Machine-learning estimates for real and hypothetical materials (not first-principles results):

compound & functional & remark & result \\
\hline
β-Al0.5In0.25Ga1.25O3/β-Al1.5In0.25Ga0.25O3 heterostructure, (−201) orientation, at the in-plane lattice constant of β-AlIn0.25Ga0.75O3 & an ML model of a dielectric-dependent hybrid with spin–orbit coupling & this method failed a lab check & CBO (β-Al1.5In0.25Ga0.25O3 − β-Al0.5In0.25Ga1.25O3) 0.73 eV \\
BaTiO3/KTa0.5Nb0.5O3 heterostructure, (001) orientation, at the in-plane lattice constant of SrTiO3 & an ML model of a dielectric-dependent hybrid with spin–orbit coupling & this method failed a lab check & CBO (KTa0.5Nb0.5O3 − BaTiO3) -0.28 eV \\